Estimated by a model fitted to DFT

formula	symmetry	system	method	remark	result
wurtzite GaN	P63mc	fluorine in place of one nitrogen atom next to interstitial nitrogen	ML-predicted HSE06	shallow levels aren't counted	+1/-1 transition level relative to the CBM (downward) 0.12 eV
bixbyite In2O3	-	Fe interstitial beside Ga in place of one In atom	ML-HSE06	shallow levels aren't counted	+2/+1 thermodynamic level below the CBM 0.62 eV
monoclinic HfO2	P21/c	As-on-Hf substitution directly beside substitutional Mg on the Hf site	ML-HSE06	shallow levels aren't counted	-3/-5 transition level relative to the CBM (downward) 0.41 eV
diamond	-	H_i-K_i pair	ML-HSE06	shallow levels aren't counted	depth of the +2/+1 level below the CBM 4.77 eV
zinc-blende GaAs	-	F on As's site next to Se on As's site	ML-predicted HSE06	shallow levels aren't counted	E_C − ε(+1/-1) 0.32 eV
4H-SiC	-	complex of substitutional F on the C sublattice and W at a Si site	estimated HSE06	shallow levels aren't counted	transition level below conduction band (0/-1) 0.57 eV
zinc-blende AlAs	-	vacant aluminum site paired with a copper interstitial	estimated HSE06	shallow levels aren't counted	-1/-2 level below the conduction band minimum 1.16 eV
zinc-blende CdTe	F-43m	complex of germanium substituting for cadmium and sulfur in place of one tellurium atom	ML-predicted HSE06	shallow levels aren't counted	+2/0 level below the conduction band minimum 0.83 eV
α-quartz GeO2	P3121	1NN complex of In substituting for Ge with the Fe_i defect	ML-predicted HSE06	shallow levels aren't counted	transition level below conduction band (+1/0) 2.47 eV
Hf0.5Zr0.5O2 in hafnia's polar orthorhombic form, with Hf and Zr in alternate (001) planes	-	one Re atom in place of a host Hf atom directly beside the W_Zr substitutional defect	ML-predicted HSE06	shallow levels aren't counted	-1/-2 level below the conduction band minimum 0.82 eV